Machine-learning estimates.

crystal  space group  system  functional  result
Co3Al4(PO4)6  P-1  -  ML-r2SCAN+U  FM stabilisation energy against the most favourable competing order -1 meV per magnetic atom
WPtGa<sub>4</sub>  F222, No. 22  -  ML-r2SCAN meta-GGA  transverse contraction ratio 0.304
K<sub>4</sub>Ag<sub>2</sub>H<sub>6</sub>F<sub>15</sub>  P6<sub>3</sub>mc, No. 186  -  ML-r2SCAN+SOC  α (VB spin splitting) 0.0215 eV Å
ScNbO4  P2/c  Zr on Nb's site  ML-r2SCAN, against HSE06's band edges  trap depth of the deepest defect level, relative to the nearest band edge 1.00 eV
Cs<sub>2</sub>TcCl<sub>4</sub>F<sub>2</sub>  I4/mmm, No. 139  -  ML-r2SCAN+U+rVV10 shifted to the HSE06 gap  direct contribution to the absorption coefficient at 589 nm 0.0 per μm
ErPtCu<sub>2</sub>  Pmmn, No. 59  -  ML-r2SCAN meta-GGA  minimum unscreened ħω_p over polarizations 3.68 eV
ordered Li<sub>2</sub>Ge<sub>2</sub>Te<sub>2.5</sub>S<sub>2.5</sub>  P2/m, No. 10  -  ML-r2SCAN+rVV10  estimated direct band gap 1.27 eV
Sn<sub>3</sub>GeO<sub>5</sub>  P2<sub>1</sub>, No. 4  hydrogen at an interstitial site (H<sub>i</sub>)  ML-r2SCAN, against HSE06's band edges  trap depth of the deepest defect level, relative to the nearest band edge 0.83 eV
Y<sub>2</sub>Pt<sub>5</sub>Zn<sub>5</sub>  Pmmm, No. 47  -  ML-r2SCAN meta-GGA  interband contribution to ε<sub>2</sub> at 1 eV 32.0
CaRh<sub>2</sub>SO<sub>6</sub>  I4mm, No. 107  -  ML-r2SCAN+SOC  band gap E<sub>g</sub> including spin-orbit coupling (r2SCAN) 0.58 eV
Li<sub>2</sub>TeF<sub>6</sub>  P4<sub>2</sub>/mnm, No. 136  -  ML-r2SCAN meta-GGA  vibrational free energy F<sub>vib</sub> at T = 200 K 35.3 meV atom⁻¹
La<sub>3</sub>Au<sub>11</sub>  P-6m2, No. 187  -  ML-r2SCAN meta-GGA  single-crystal elastic constant C44 19.8 GPa